Calculated results with some random noise added

{"formula": "zinc-blende InP", "sg": "F-43m", "case": "N on P's site next to N on P's site", "xc": "approximate DFT-HSE06", "binding energy (> 0 is attractive) for neutral defects [eV]": -0.14}
{"formula": "low quartz (silicon dioxide)", "case": "N at the O position adjacent to Ga at the Si position", "xc": "approximate DFT-HSE06", "binding energy (> 0 is attractive) for EF at midgap [eV]": -0.04}
{"formula": "bixbyite In2O3", "sg": "Ia-3", "case": "Ga on In's site next to W on In's site", "xc": "approximate DFT-HSE06", "binding energy (> 0 is attractive) for Ga_In[0] + W_In[3+] → (Ga_In–W_In)[3+] [eV]": -0.11}
{"formula": "InGaZnO4", "sg": "P2/m", "case": "Hf on In's site next to a vacancy of Zn, an ordered alloy", "xc": "approximate DFT-HSE06", "binding energy (> 0 is attractive) for EF at the CBM [eV]": 0.63}
{"formula": "gallium(III) nitride", "case": "Sn at the Ga position adjacent to F at the N position", "xc": "approximate DFT-HSE06", "binding energy (> 0 is attractive) for F_N[2+] + Sn_Ga[+] → (F_N–Sn_Ga)[3+] [eV]": -1.68}
{"formula": "diamond-cubic Ge", "sg": "Fd-3m", "case": "Ga on Ge's site next to Sn on Ge's site", "xc": "approximate DFT-HSE06", "binding energy (> 0 is attractive) for Ga_Ge[−] + Sn_Ge[0] → (Ga_Ge–Sn_Ge)[−] [eV]": 0.19}
{"formula": "corundum (aluminium oxide)", "case": "Si at the Al position adjacent to Ge at the Al position", "xc": "approximate DFT-HSE06", "binding energy (> 0 is attractive) for neutral defects [eV]": 3.47}
{"formula": "silicon", "case": "substitutional Te impurity adjacent to a substitutional Ga impurity", "xc": "approximate DFT-HSE06", "binding energy (> 0 is attractive) for EF at midgap [eV]": 1.46}
{"formula": "molybdenite (molybdenum(IV) sulfide)", "sg": "P6_3/mmc, no. 194", "case": "W at the Mo position adjacent to F at the S position", "xc": "approximate DFT-HSE06", "binding energy (> 0 is attractive) for EF at midgap [eV]": -0.24}
{"formula": "baddeleyite (zirconium oxide)", "case": "La at the Zr position adjacent to F at the O position", "xc": "approximate DFT-HSE06", "binding energy (> 0 is attractive) for F_O[+] + La_Zr[−] → (F_O–La_Zr)[0] [eV]": 0.49}
{"formula": "beta-gallia", "case": "Si at the Ga position adjacent to Fe at the Ga position", "xc": "approximate DFT-HSE06", "binding energy (> 0 is attractive) for Fe_Ga[−] + Si_Ga[+] → (Fe_Ga–Si_Ga)[0] [eV]": 0.23}
{"formula": "HfZrO4", "sg": "Pc", "case": "La on Zr's site next to a vacancy of O, an ordered alloy", "xc": "approximate DFT-HSE06", "binding energy (> 0 is attractive) for La_Zr[−] + V_O[0] → (La_Zr–V_O)[−] [eV]": 0.13}
{"formula": "cubic yttrium(III) oxide", "case": "N at the O position adjacent to N at the O position", "xc": "approximate DFT-HSE06", "binding energy (> 0 is attractive) for EF at the CBM [eV]": -0.61}
{"formula": "wurtzite AlN", "sg": "P63mc", "case": "Si on Al's site next to Zr on Al's site", "xc": "approximate DFT-HSE06", "binding energy (> 0 is attractive) for Si_Al[+] + Zr_Al[−] → (Si_Al–Zr_Al)[0] [eV]": 0.97}
{"formula": "zinc-blende silicon carbide", "case": "C vacancy adjacent to a C vacancy", "xc": "approximate DFT-HSE06", "binding energy (> 0 is attractive) for EF at midgap [eV]": 0.02}
{"formula": "monoclinic hafnium dioxide", "sg": "P2_1/c, no. 14", "case": "Ta at the Hf position adjacent to C at the O position", "xc": "approximate DFT-HSE06", "binding energy (> 0 is attractive) for C_O[+] + Ta_Hf[+] → (C_O–Ta_Hf)[2+] [eV]": 0.18}